Within ML-r2SCAN+rVV10, the Li(110) [Im-3m]/YSi2(10-10) [P6/mmm] interface (remark: this method failed a lab check) is found to have a work per unit area to separate the interface into two free surfaces of 1.9 J/m².
Within ML-r2SCAN+rVV10, the ZrGe(110) [Pnma]/SrMoO4(001) [I41/a] interface (remark: this method failed a lab check) is found to have a work per unit area to separate the interface into two free surfaces of 1.1 J/m².
Within ML-r2SCAN+rVV10, Fm-3m ZrO2(111) on F-43m BN(110) (remark: this method failed a lab check) is found to have a work per unit area to separate the interface into two free surfaces of 1.8 J/m².
Within ML-r2SCAN+rVV10, the Bi2O2Se(103) [I4/mmm]/AuSn4(001) [Ccce] interface (remark: this method failed a lab check) is found to have a work per unit area to separate the interface into two free surfaces of 0.8 J/m².
Within ML-r2SCAN+rVV10, the Pd3Te2(010) [Cmcm]/RuAl(100) [Pm-3m] interface, lattice match 3 (remark: this method failed a lab check) is found to have a work per unit area to separate the interface into two free surfaces of 3.8 J/m².
Within ML-r2SCAN+rVV10, the Sn(110) [I41/amd]/AgAlS2(101) [I-42d] interface (remark: this method failed a lab check) is found to have a work per unit area to separate the interface into two free surfaces of 0.8 J/m².
Within ML-r2SCAN+rVV10, P63/mmc PtSb(10-11) on C2/c ZrMo2O8(11-1) (remark: this method failed a lab check) is found to have a work per unit area to separate the interface into two free surfaces of 0.7 J/m².
the YCuS2(001) [Pnma]/PbSe(110) [Fm-3m] interface was studied in ML-r2SCAN+rVV10 (remark: this method failed a lab check), where its work per unit area to separate the interface into two free surfaces equals 0.5 J/m².
the Ba2ZnAs2(110) [Ibam]/PtTe(0001) [R-3m] interface was studied in ML-r2SCAN+rVV10 (remark: this method failed a lab check), where its work per unit area to separate the interface into two free surfaces equals 0.6 J/m².
Within ML-r2SCAN+rVV10, R-3m NaScO2(0001) on Fd-3m LiGa(110) (remark: this method failed a lab check) is found to have a work per unit area to separate the interface into two free surfaces of 0.6 J/m².
the Cu(111) [Fm-3m]/Si2N2O(100) [Cmc21] interface was studied in ML-r2SCAN+rVV10 (remark: this method failed a lab check), where its work per unit area to separate the interface into two free surfaces equals 2.3 J/m².
the SrCl2(111) [Fm-3m]/MgWO4(010) [P2/c] interface was studied in ML-r2SCAN+rVV10 (remark: this method failed a lab check), where its work per unit area to separate the interface into two free surfaces equals 0.4 J/m².
Within ML-r2SCAN+rVV10, the Tm(0001) [P63/mmc]/CaHI(001) [P4/nmm] interface (remark: this method failed a lab check) is found to have a work per unit area to separate the interface into two free surfaces of 0.5 J/m².
Within ML-r2SCAN+rVV10, the LaSe(100) [Fm-3m]/Bi4Ge3O12(100) [I-43d] interface (remark: this method failed a lab check) is found to have a work per unit area to separate the interface into two free surfaces of 2.0 J/m².
Within ML-r2SCAN+rVV10, the FeCo(110) [Pm-3m]/Bi(01-12) [R-3m] interface, lattice match 2 (remark: this method failed a lab check) is found to have a work per unit area to separate the interface into two free surfaces of 1.8 J/m².
the Cu3Sn(001) [Pmmn]/FeRh(100) [Pm-3m] interface was studied in ML-r2SCAN+rVV10 (remark: this method failed a lab check), where its work per unit area to separate the interface into two free surfaces equals 3.4 J/m².
the PtO2(100) [Pnnm]/YBO3(100) [Cmcm] interface, lattice match 2 was studied in ML-r2SCAN+rVV10 (remark: this method failed a lab check), where its work per unit area to separate the interface into two free surfaces equals 1.6 J/m².
the Mg2SiO4(101) [Pnma]/Cu2CdGeTe4(001) [I-42m] interface was studied in ML-r2SCAN+rVV10 (remark: this method failed a lab check), where its work per unit area to separate the interface into two free surfaces equals 0.8 J/m².
Within ML-r2SCAN+rVV10, the Rb2CaH4(001) [I4/mmm]/NiSb(10-10) [P63/mmc] interface (remark: this method failed a lab check) is found to have a work per unit area to separate the interface into two free surfaces of 0.3 J/m².
the GdScO3(100) [Pnma]/Rb2Te(111) [Fm-3m] interface was studied in ML-r2SCAN+rVV10 (remark: this method failed a lab check), where its work per unit area to separate the interface into two free surfaces equals 0.5 J/m².
Within ML-r2SCAN+rVV10, Fm-3m TiN(100) on P63/m AcBr3(11-20) (remark: this method failed a lab check) is found to have a work per unit area to separate the interface into two free surfaces of 0.3 J/m².
the Ag(100) [Fm-3m]/PtAs2(100) [Pa-3] interface was studied in ML-r2SCAN+rVV10 (remark: this method failed a lab check), where its work per unit area to separate the interface into two free surfaces equals 1.8 J/m².
Within ML-r2SCAN+rVV10, Pm-3n Nb3Ge(111) on P63/mmc MoTe2(0001) (remark: this method failed a lab check) is found to have a work per unit area to separate the interface into two free surfaces of 1.4 J/m².
the CdZnTe2(100) [P-4m2] [zincblende (110)]/GeO2(100) [P42/mnm] interface was studied in ML-r2SCAN+rVV10 (remark: this method failed a lab check), where its work per unit area to separate the interface into two free surfaces equals 0.3 J/m².
the NbIr3(100) [Pm-3m]/Ni3C(10-14) [R-3c] interface, lattice match 2 was studied in ML-r2SCAN+rVV10 (remark: this method failed a lab check), where its work per unit area to separate the interface into two free surfaces equals 4.9 J/m².
Within ML-r2SCAN+rVV10, the In2O3(100) [Ia-3]/CoGa(110) [Pm-3m] interface (remark: this method failed a lab check) is found to have a work per unit area to separate the interface into two free surfaces of 1.7 J/m².
Within ML-r2SCAN+rVV10, Pm-3m ScPd3(111) on Fm-3m Cu(111), fit 2 (remark: this method failed a lab check) is found to have a work per unit area to separate the interface into two free surfaces of 3.4 J/m².
Within ML-r2SCAN+rVV10, the LaOF(100) [P4/nmm]/RbNdS2(0001) [R-3m] interface (remark: this method failed a lab check) is found to have a work per unit area to separate the interface into two free surfaces of 0.5 J/m².
the MgAs4(100) [P41212]/In6WO12(0001) [R-3] interface was studied in ML-r2SCAN+rVV10 (remark: this method failed a lab check), where its work per unit area to separate the interface into two free surfaces equals 0.7 J/m².
the PrCd(100) [Pm-3m]/Hf(0001) [P63/mmc] interface was studied in ML-r2SCAN+rVV10 (remark: this method failed a lab check), where its work per unit area to separate the interface into two free surfaces equals 2.6 J/m².
the Ba3GeO(010) [Pnma]/Li2ZrF6(10-11) [P-31m] interface, lattice match 2 was studied in ML-r2SCAN+rVV10 (remark: this method failed a lab check), where its work per unit area to separate the interface into two free surfaces equals 0.8 J/m².
Within ML-r2SCAN+rVV10, the RbSmO2(10-11) [R-3m]/Gd3GaO6(110) [Cmc21] interface (remark: this method failed a lab check) is found to have a work per unit area to separate the interface into two free surfaces of 1.2 J/m².